## stack with a mixed oxide of calcium (50%) and praseodymium (50%) between amorphous SiO2 and amorphous HfO2
ML-r2SCAN results
remark: a learned potential made the glass; this method failed a lab check; the HfO2 is largely crystalline
ΔVt: -0.78 V

## stack with a mixed oxide of lanthanum (50%) and tin (50%) between amorphous SiO2 and amorphous HfO2
ML-r2SCAN results
remark: a learned potential made the glass; this method failed a lab check; the HfO2 is largely crystalline
ΔVt: -0.37 V

## stack with a mixed oxide of cesium (75%) and samarium (25%) between amorphous SiO2 and amorphous HfO2
ML-r2SCAN results
remark: a learned potential made the glass; this method failed a lab check; the HfO2 is largely crystalline
ΔVt: -1.80 V

## stack with a mixed oxide of tin (75%) and lead (25%) between amorphous SiO2 and amorphous HfO2
ML-r2SCAN results
remark: a learned potential made the glass; this method failed a lab check; the HfO2 is largely crystalline
ΔVt: -0.28 V

## amorphous SiO2/HfO2 gate stack with 10.9×10¹⁴ cations/cm² in its 50% Ce–50% Ho oxide dipole layer
ML-r2SCAN results
remark: a learned potential made the glass; this method failed a lab check; the HfO2 is largely crystalline
ΔVt: -0.42 V

## stack with a mixed oxide of radium (75%) and vanadium (25%) between amorphous SiO2 and amorphous HfO2
ML-r2SCAN results
remark: a learned potential made the glass; this method failed a lab check; the HfO2 is largely crystalline
ΔVt: -1.02 V

## stack with a mixed oxide of magnesium (50%) and phosphorus (50%) between amorphous SiO2 and amorphous HfO2
ML-r2SCAN results
remark: a learned potential made the glass; this method failed a lab check; the HfO2 is largely crystalline
ΔVt: -0.32 V

## stack with a mixed oxide of radium (75%) and strontium (25%) between amorphous SiO2 and amorphous HfO2
ML-r2SCAN results
remark: a learned potential made the glass; this method failed a lab check; the HfO2 is largely crystalline
ΔVt: -1.19 V